## NiSi₂(110)/1L BiOI contact
ML-r²SCAN+rVV10 results
unrelaxed work of separation W_sep: 0.29 J m⁻²

## monolayer SnS2 on Sn(101)
ML-r²SCAN+rVV10 results
unrelaxed work of separation W_sep: 0.53 J m⁻²

## TiSe₂/1L SnS contact
ML-r²SCAN+rVV10 results
unrelaxed work of separation W_sep: 0.35 J m⁻²

## monolayer arsenene on Cu(100)
ML-r²SCAN+rVV10 results
unrelaxed work of separation W_sep: 1.23 J m⁻²

## monolayer SnO on Cu3Au(111)
ML-r²SCAN+rVV10 results
unrelaxed work of separation W_sep: 1.19 J m⁻²

## CoSi₂(111)/1L MoSi₂N₄ contact
ML-r²SCAN+rVV10 results
unrelaxed work of separation W_sep: 0.34 J m⁻²

## monolayer PbI2 on Mo(110)
ML-r²SCAN+rVV10 results
unrelaxed work of separation W_sep: 2.13 J m⁻²

## monolayer GaS on Pt3Sn(111)
ML-r²SCAN+rVV10 results
unrelaxed work of separation W_sep: 0.42 J m⁻²

## Cu(111)/1L arsenene contact
ML-r²SCAN+rVV10 results
unrelaxed work of separation W_sep: 1.22 J m⁻²

## HfSiS/1L MoSSe (Se side down) contact
ML-r²SCAN+rVV10 results
unrelaxed work of separation W_sep: 0.30 J m⁻²

## monolayer PtS2 on PtTe
ML-r²SCAN+rVV10 results
unrelaxed work of separation W_sep: 0.34 J m⁻²

## Td-MoTe₂/1L α-In₂Se₃ (tetrahedral In down) contact
ML-r²SCAN+rVV10 results
unrelaxed work of separation W_sep: 0.24 J m⁻²

## Rh(100)/1L ZrNCl contact
ML-r²SCAN+rVV10 results
unrelaxed work of separation W_sep: 0.54 J m⁻²

## monolayer GeS on Pd(100)
ML-r²SCAN+rVV10 results
unrelaxed work of separation W_sep: 2.96 J m⁻²

## Pt(100)/1L arsenene contact
ML-r²SCAN+rVV10 results
unrelaxed work of separation W_sep: 2.29 J m⁻²

## monolayer WSi2N4 on NiTe2
ML-r²SCAN+rVV10 results
unrelaxed work of separation W_sep: 0.28 J m⁻²

## Ru(101̄0)/1L HfSe₂ contact
ML-r²SCAN+rVV10 results
unrelaxed work of separation W_sep: 1.51 J m⁻²

## monolayer BiOCl on Cd(10-10)
ML-r²SCAN+rVV10 results
unrelaxed work of separation W_sep: 0.27 J m⁻²

## PtTe/1L ZrNCl contact
ML-r²SCAN+rVV10 results
unrelaxed work of separation W_sep: 0.23 J m⁻²

## Sn(100)/1L SnS₂ contact
ML-r²SCAN+rVV10 results
unrelaxed work of separation W_sep: 0.45 J m⁻²

## As(011̄2)/1L PdS₂ contact
ML-r²SCAN+rVV10 results
unrelaxed work of separation W_sep: 0.34 J m⁻²

## Tl(101̄0)/1L MoS₂ contact
ML-r²SCAN+rVV10 results
unrelaxed work of separation W_sep: 0.45 J m⁻²

## Sc(0001)/1L GaS contact
ML-r²SCAN+rVV10 results
unrelaxed work of separation W_sep: 5.98 J m⁻²

## TiS₂/1L BiOI contact
ML-r²SCAN+rVV10 results
unrelaxed work of separation W_sep: 0.23 J m⁻²

## monolayer phosphorene on Co(0001)
ML-r²SCAN+rVV10 results
unrelaxed work of separation W_sep: 3.27 J m⁻²

## ZrSiTe/1L MoS₂ contact
ML-r²SCAN+rVV10 results
unrelaxed work of separation W_sep: 0.29 J m⁻²

## monolayer ZrS2 on VN(100)
ML-r²SCAN+rVV10 results
unrelaxed work of separation W_sep: 0.86 J m⁻²

## Co(0001)/1L GaTe contact
ML-r²SCAN+rVV10 results
unrelaxed work of separation W_sep: 0.98 J m⁻²

## Mo(111)/1L antimonene contact
ML-r²SCAN+rVV10 results
unrelaxed work of separation W_sep: 4.08 J m⁻²

## PdBi₂/1L PdSe₂ contact
ML-r²SCAN+rVV10 results
unrelaxed work of separation W_sep: 0.44 J m⁻²

## Pt₃Sn(111)/1L MoSi₂N₄ contact
ML-r²SCAN+rVV10 results
unrelaxed work of separation W_sep: 0.47 J m⁻²

## Zn(101̄0)/1L GeSe contact
ML-r²SCAN+rVV10 results
unrelaxed work of separation W_sep: 0.56 J m⁻²